Surrogate-model predictions

estimated r²SCAN+rVV10 gives Al (111)/Hf<sub>2</sub>S (10-10) a work per unit area to separate the interface into two free surfaces of 2.06 J/m2.

estimated r²SCAN+rVV10 predicts that Ti<sub>3</sub>Se<sub>4</sub> (11-20)/Nb<sub>3</sub>Se<sub>4</sub> (11-20) has a work per unit area to separate the interface into two free surfaces of 1.7 J/m2.

estimated r²SCAN+rVV10 predicts that Sn (110)/NiSi (011) has a work per unit area to separate the interface into two free surfaces of 1.76 J/m2.

estimated r²SCAN+rVV10 predicts that PdGa (110)/WSi<sub>2</sub> (001) has a work per unit area to separate the interface into two free surfaces of 3.05 J/m2.

estimated r²SCAN+rVV10 gives RbAgO (101)/InF<sub>3</sub> (01-12) a work per unit area to separate the interface into two free surfaces of 0.54 J/m2.

estimated r²SCAN+rVV10 gives P4/mbm Nb3Si2(110) on Pnma BaCl2(100) (remark: this method failed a lab check: work of separation) a work per unit area to separate the interface into two free surfaces of 1.02 J/m2.

estimated r²SCAN+rVV10 gives LaRu<sub>2</sub> (110)/LiI (110) (remark: this method failed a lab check: work of separation) a work per unit area to separate the interface into two free surfaces of 0.92 J/m2.

estimated r²SCAN+rVV10 predicts that Ba<sub>3</sub>TiS<sub>5</sub> (001)/AlAs (100) has a work per unit area to separate the interface into two free surfaces of 1.55 J/m2.

estimated r²SCAN+rVV10 predicts that a Rh (001)/PdSi (011) stack (remark: this method has passed no lab check, and failed one on pairs that react) has a reversible work per unit area to separate the interface into two free surfaces of 4.15 J/m2.

estimated r²SCAN+rVV10 predicts that a Pt (001)/brookite-structured TiO<sub>2</sub> (001) stack (remark: this method failed a lab check: a work of adhesion's change between two substrates) has a reversible work per unit area to separate the interface into two free surfaces of 1.29 J/m2.

estimated r²SCAN+rVV10 gives MgPd (111)/In<sub>2</sub>Ge<sub>2</sub>O<sub>7</sub> (010) (remark: this method failed a lab check: work of separation) a work per unit area to separate the interface into two free surfaces of 2.58 J/m2.

estimated r²SCAN+rVV10 predicts that YbPd (111)/RbO (001) (remark: this method failed a lab check: work of separation) has a work per unit area to separate the interface into two free surfaces of 0.4 J/m2.

estimated r²SCAN+rVV10 predicts that NaInSe<sub>2</sub> (10-11)/TlBiS<sub>2</sub> (0001) has a work per unit area to separate the interface into two free surfaces of 0.49 J/m2.

estimated r²SCAN+rVV10 predicts that NbGa<sub>3</sub> (112)/LaGaO<sub>3</sub> (100) (remark: this method failed a lab check: work of separation) has a work per unit area to separate the interface into two free surfaces of 1.18 J/m2.

estimated r²SCAN+rVV10 gives YbHg (110)/FeSn (0001) a work per unit area to separate the interface into two free surfaces of 2.09 J/m2.

estimated r²SCAN+rVV10 gives BaF<sub>2</sub> (111)/Sn<sub>2</sub>S<sub>3</sub> (101) a work per unit area to separate the interface into two free surfaces of 0.13 J/m2.